Estimates, from a fitted model

Columns: ML-estimated effective electron mass [m₀]; ML-estimated fundamental gap [eV]; ML-estimated shear modulus [GPa]; ML-estimated thermal conductivity [W/(m K)]; ML-estimated Debye θ [K]
Zn0.24Fe0.76S 4.04 1.08 26.7 4.45 300
NaBe2Cl5 0.67 7.51 8.1 1.60 240
ZnSb2Se4 0.415 1.13 14.1 0.85 170
thallium(III) chloride (TlCl3) 0.77 3.41 6.1 0.77 120
KGa5Te8 0.436 1.46 13.0 1.05 170
TaTl3Br8 1.43 2.83 6.9 0.322 100
EuBZnO4 17.2 3.43 54 5.6 430
Cd0.1Hg0.9S 0.135 1.29 14.8 0.69 150
In0.37Ga0.63As 0.0374 0.92 37.4 8.8 290
NdSCl 0.56 2.90 32.4 1.55 280
B3SnCl0.8742Br0.0558O0.04 0.491 2.08 42.8 7.3 420
Ca1.15Y1.7Ge0.03Sn0.12O4 0.71 5.53 62 2.26 500
Cd0.575Mg0.575In1.7Sn0.15O4 [Fd-3m, cubic] 0.249 3.27 59 5.9 410
Zn0.95Sn0.05S 0.270 3.31 31.0 7.6 340
Ga0.95Cr0.05N 0.257 2.92 107 43.3 610
Cd1.15In1.7Sn0.1485Ca0.0015O4 0.218 3.14 48.9 4.70 360
AgSe 0.287 0.82 11.2 2.35 150